Machine-learning estimates, not calculations

At the ML-predicted r2SCAN+rVV10 level, Pm$\bar{3}$m NbRh$_{3}$(111) deposited on Pm$\bar{3}$m ZrIr$_{3}$(100) shows a work of separation of 5.21 J/m².
According to ML-predicted r2SCAN+rVV10, Ce(111) on ZrO2(−111) (baddeleyite structure) (remark: this method failed a lab check: a work of adhesion's change between two substrates) has a work of separation of 1.8 J/m².
At the ML-predicted r2SCAN+rVV10 level, R$\bar{3}$m Sb(0001) deposited on I$\bar{4}$2d CaGeN$_{2}$(110) (remark: this method failed a lab check: work of separation) shows a work of separation of 0.48 J/m².
According to ML-predicted r2SCAN+rVV10, Fm$\bar{3}$m Ir(100) deposited on P6$_{3}$mc GaN(11$\bar{2}$0) (remark: this method failed a lab check: work of separation) has a work of separation of 3.22 J/m².
At the ML-predicted r2SCAN+rVV10 level, P6$_{3}$/mmc Co(10$\bar{1}$0) deposited on Pm$\bar{3}$m ThTe(111) shows a work of separation of 2.96 J/m².
At the ML-predicted r2SCAN+rVV10 level, I4/mmm Ba$_{2}$ZrS$_{4}$(001) deposited on F$\bar{4}$3m NdPdBi(110) shows a work of separation of 0.83 J/m².
According to ML-predicted r2SCAN+rVV10, Fd$\bar{3}$m MgCu$_{2}$(111) deposited on Cmcm Gd$_{3}$NbO$_{7}$(111) (remark: this method failed a lab check: work of separation) has a work of separation of 1.85 J/m².
At the ML-predicted r2SCAN+rVV10 level, Fm$\bar{3}$m Li$_{2}$S(110) deposited on Pnma LaScO$_{3}$(100) shows a work of separation of 1.27 J/m².
According to ML-predicted r2SCAN+rVV10, Pnma Cr3C2(001) on R-3m NaTmS2(10-14) (remark: this method failed a lab check: work of separation) has a work of separation of 1.8 J/m².
At the ML-predicted r2SCAN+rVV10 level, Im$\bar{3}$m Ta(110) deposited on Pm$\bar{3}$m NbRh$_{3}$(111) shows a work of separation of 5.35 J/m².
According to ML-predicted r2SCAN+rVV10, Pm-3m LaZn(110) on Pm-3m NiAl(110) has a work of separation of 2.34 J/m².
At the ML-predicted r2SCAN+rVV10 level, P4$_{1}$32 Mo$_{3}$Al$_{2}$C(110) deposited on Pa$\bar{3}$ CuS$_{2}$(110) shows a work of separation of 3.15 J/m².
At the ML-predicted r2SCAN+rVV10 level, Pm$\bar{3}$m CsAu(110) deposited on Pnnm OsSb$_{2}$(010) shows a work of separation of 0.78 J/m².
According to ML-predicted r2SCAN+rVV10, I4/mmm Y2BiO2(101) on Cmcm TaB(010) has a work of separation of 2.32 J/m².
At the ML-predicted r2SCAN+rVV10 level, P$\bar{3}$m1 ZrTe$_{2}$(0001) deposited on P6$_{3}$/m Si$_{3}$N$_{4}$(0001) (remark: this method failed a lab check: work of separation) shows a work of separation of 0.48 J/m².
According to ML-predicted r2SCAN+rVV10, F$\bar{4}$3m ZrCoBi(110) deposited on P6$_{3}$/mmc CuAlO$_{2}$(10$\bar{1}$0) has a work of separation of 0.92 J/m².
According to ML-predicted r2SCAN+rVV10, I4/mmm XeF$_{2}$(101) deposited on R$\bar{3}$ ZnSnF$_{6}$(01$\bar{1}$2) has a work of separation of 0.28 J/m².
According to ML-predicted r2SCAN+rVV10, I4/mcm Pt$_{3}$Ge(101) deposited on P4/mmm TiAl(001) has a work of separation of 5.16 J/m².
According to ML-predicted r2SCAN+rVV10, I4/mcm Hf$_{2}$Si(211) deposited on Fm$\bar{3}$m Li$_{3}$Sb(100) (remark: this method failed a lab check: work of separation) has a work of separation of 1.61 J/m².
According to ML-predicted r2SCAN+rVV10, Fm$\bar{3}$m Au(111) deposited on Pnma Ru$_{2}$Si(100) has a work of separation of 3 J/m².
According to ML-predicted r2SCAN+rVV10, Pm$\bar{3}$m SrTl(110) deposited on I4$_{1}$/a BaAu$_{2}$O$_{4}$(110) (remark: this method failed a lab check: work of separation) has a work of separation of 2.93 J/m².
According to ML-predicted r2SCAN+rVV10, Pm$\bar{3}$m HoHg(111) deposited on P6$_{3}$/mmc MoTe$_{2}$(0001) (remark: this method failed a lab check: work of separation) has a work of separation of 1.26 J/m².
At the ML-predicted r2SCAN+rVV10 level, P63/mmc Ta2GaC(0001) on Fm-3m ScS(100) shows a work of separation of 2.37 J/m².
At the ML-predicted r2SCAN+rVV10 level, P2$_{1}$3 PdGa(111) deposited on Immm K$_{2}$PtS$_{2}$(011) (remark: this method failed a lab check: work of separation) shows a work of separation of 0.89 J/m².